Be2P2Zn exhibits an ML-estimated refraction index of 3.28.